Estimates for ideal, clean interfaces

1. Rh(001) on a MoC(10−10) substrate: estimated r2SCAN+rVV10 (remark: this method has passed no lab check, and failed one on pairs that react) interfacial cleavage energy 5.4 J/m²
2. C2/m Sr2Ru3O10(10-1) on Fm-3m HfN(100): estimated r2SCAN+rVV10 work of separation (WoS) 4.4 J/m²
3. rhombohedral RbLuO2(0001) grown on tetragonal ThOTe(001): estimated r2SCAN+rVV10 work of separation (WoS) 0.3 J/m²
4. trigonal Ho2O2Se(01-11) grown on rhombohedral GeSb2Te4(0001): estimated r2SCAN+rVV10 work of separation (WoS) 0.3 J/m²
5. cubic FeCo(110) grown on C15 MgCu2(110): estimated r2SCAN+rVV10 work of separation (WoS) 3.3 J/m²
6. cubic Ta3Al2C(110) grown on orthorhombic Fe3Al2Si4(010): estimated r2SCAN+rVV10 work of separation (WoS) 4.2 J/m²
7. hexagonal Zn(10-10) grown on cubic CoAl(110): estimated r2SCAN+rVV10 work of separation (WoS) 2.6 J/m²
8. monoclinic LaTaO4(100) grown on orthorhombic Sb2S3(100): estimated r2SCAN+rVV10 work of separation (WoS) 0.4 J/m²